Surrogate-model predictions

Within surrogate HSE06, substitutional As on the Si site directly beside Pd on the Si sublattice in diamond cubic Si (remark: shallow levels aren't counted) is found to have a depth of the 0/-1 level below the CBM of 0.12 eV.
Within estimated HSE06, a defect pair of a P dopant on a C site and vanadium at an interstitial site in 4H-carborundum (remark: shallow levels aren't counted) is found to have a transition level below conduction band (+1/0) of 0.64 eV.
A Cu atom at an interstitial site beside the B vacancy in zinc-blende BAs was studied in ML-HSE06 (remark: shallow levels aren't counted), where its -1/-2 transition level relative to the CBM (downward) equals 0.85 eV.
P replacing an O atom paired with a Zn atom at an interstitial site in wurtzite ZnO (P63mc) was studied in estimated HSE06 (remark: shallow levels aren't counted), where its +2/+1 thermodynamic level below the CBM equals 2.08 eV.
Within ML-HSE06, Mg on B's site next to Nb on B's site in bulk hexagonal BN (remark: shallow levels aren't counted) is found to have a transition level below conduction band (+2/+1) of 4.98 eV.
A vacancy of O next to interstitial Li in monoclinic HfO2 was studied in estimated HSE06 (remark: shallow levels aren't counted), where its transition level below conduction band (+1/0) equals 0.93 eV.
Ga on P's site next to Sn on In's site in zinc-blende InP was studied in estimated HSE06 (remark: shallow levels aren't counted), where its depth of the 0/-1 level below the CBM equals 0.54 eV.
A nearest-neighbor pair of interstitial Mn and an Al_Ge substitution in diamond-cubic Ge was studied in ML-estimated HSE06 (remark: shallow levels aren't counted), where its +1/0 thermodynamic level below the CBM equals 0.22 eV.
The nearest-neighbour configuration of the Sc_W substitutional defect and Mo on the W sublattice in 2H-WSe2 (P63/mmc) was studied in ML-HSE06 (remark: shallow levels aren't counted), where its transition level below conduction band (0/-1) equals 1.15 eV.
Within ML-HSE06, the Be_Cu-Ca_Cu complex in cuprite Cu2O (remark: shallow levels aren't counted) is found to have a transition level below conduction band (+2/0) of 0.82 eV.
The Ca_La-V_O complex in hexagonal La2O3 (P-3m1) was studied in ML-estimated HSE06 (remark: shallow levels aren't counted), where its E_C − ε(+1/0) equals 1.34 eV.
The Al_Sn-P_Sn complex in rutile SnO2 was studied in surrogate HSE06 (remark: shallow levels aren't counted), where its ε(+1/0) measured down from the conduction band edge equals 2.13 eV.
The first-neighbour pair formed by one Ga atom in place of a host In atom and a single In vacancy in cubic In2O3 was studied in ML-predicted HSE06 (remark: shallow levels aren't counted), where its transition level below conduction band (+2/+1) equals 2.05 eV.
Na on Ga's site next to Sn on Ga's site in β-Ga2O3 was studied in estimated HSE06 (remark: shallow levels aren't counted), where its distance of the 0/-1 level below the conduction band equals 3.17 eV.
Within surrogate HSE06, Li on Zr's site next to Sr on Zr's site in monoclinic ZrO2 (remark: shallow levels aren't counted) is found to have a charge transition level (-1/-3) below the conduction band minimum of 3.55 eV.